Values estimated by a neural network for materials that may not exist (not simulated directly).

1. monolayer BiOBr contacted by In(001): ML-r2SCAN+rVV10 Wad (unrelaxed) 0.29 J/m²